# Surrogate-model predictions for real and hypothetical materials

## InAlAs (50% In)/In$_{0.3125}$Al$_{0.6875}$As$_{0.5625}$Sb$_{0.4375}$ heterostructure, (001) orientation, at the in-plane lattice constant of InP
ML-HSE06 + SOC results
remark: this method failed a lab check
E$_{c}$(In$_{0.3125}$Al$_{0.6875}$As$_{0.5625}$Sb$_{0.4375}$) - E$_{c}$(In$_{0.5}$Al$_{0.5}$As): 0.46 eV